ML estimates for known or invented materials (not calculations)

Calculations on Co3PtGa4 (R3) with ML-HSE yield an estimated bandgap of 0.00 eV.
With ML-HSE06 + spin-orbit coupling, we obtain for the InAlP (In fraction 0.6875)–AlSb heterointerface on In0.5625Ga0.4375As(001) (remark: this method failed a lab check) an E_v(In0.6875Al0.3125P) - E_v(AlSb) of -0.95 eV.
With ML-r²SCAN, we obtain for crystalline MoTiN2 on amorphous HfO2 (remark: a learned potential made the glass) a work of adhesion W_ad for rigid separation of 1.99 J m⁻².
Calculations on amorphous Ge61As9Se30 with ML-r2SCAN with HSE06's shift (remark: a learned potential made the glass; this method failed a lab check) yield an estimated E_g (Tauc) of 0.51 eV.
Calculations on ZnBe2N2 (Cmc21) with ML-r²SCAN yield an effective mass of a hole (m*_h) of 1.05 m_0.
Calculations on YInMnO5 (Pbam, no. 55) with ML-r²SCAN yield a bulk elastic modulus of 175 GPa.
With ML-r2SCAN+rVV10, we obtain for an isolated Pd solute atom in Sb (R-3m, no. 166) a heat of solution with respect to the pure elemental solute of 0.13 eV.
With ML-r2SCAN+rVV10 with HSE06 band edges, we obtain for M′-fergusonite-type YTaO4(−111) with a Ca(001) overlayer a φ_Bn of 0.79 eV.
Calculations on CuSn2O3 (P21/m, no. 11) with ML-r2SCAN+rVV10 yield a bulk elastic modulus of 43.1 GPa.
Calculations on Rh(001) on LaScO3(001) (orthorhombic perovskite structure) with ML-r2SCAN+rVV10 with HSE06 band edges yield a φ_Bn of 2.72 eV.
With ML-r2SCAN+rVV10, we obtain for amorphous Ti69Ta17Nb14 oxide (remark: a learned potential made the glass) a density (d) of 4.85 g/cm³.
Calculations on the SrSi–GaP(001) interface with ML-r²SCAN yield a specific interfacial energy of -0.34 J m⁻².
Calculations on a largely disordered SrTi gate on ZrO2 with ML-r²SCAN (remark: a learned potential made the glass) yield a work of adhesion W_ad for rigid separation of 3.99 J m⁻².
With an ML model of a dielectric-dependent hybrid + spin-orbit coupling, we obtain for the β-(Al0.375Ga0.625)2O3–β-Al0.75In0.25GaO3 heterointerface on β-Al1.25In0.5Ga0.25O3(−201) (remark: this method failed a lab check) an E_c(β-Al0.75In0.25GaO3) - E_c(β-Al0.75Ga1.25O3) of -0.02 eV.
Calculations on a gallium interstitial defect (Ga(i)) in Lu3InO6 (R-3, no. 148) with an ML model of the study of a defect (r2SCAN, against HSE06's band edges) (remark: further charges may be stable) yield a defect formation energy at mid-gap under the most favorable growth conditions of 2.56 eV.
Calculations on single-layer HfS2 in contact with Ag(110) with ML-r2SCAN+rVV10 with HSE06 band edges (remark: this method failed a lab check) yield a φ_Bn of 0.23 eV.